# Properties predicted by machine learning

Within ML-DFT (r2SCAN), trigonal intermetallic Fe7Cu (space group P-3m1) is found to have a ΔH_f of 0.04 eV atom⁻¹.

triclinic C11H12N2S (space group P-1) was studied in ML-r2SCAN+rVV10, where its ΔH_f equals -0.02 eV atom⁻¹.

monoclinic Na3ScCuGeF11 (space group C2) was studied in ML-r2SCAN+U, where its ΔH_f equals -3.03 eV atom⁻¹.

NiFe2Si2O8 (space group P21/c) was studied in ML-r2SCAN+U, where its ΔH_f equals -2.24 eV atom⁻¹.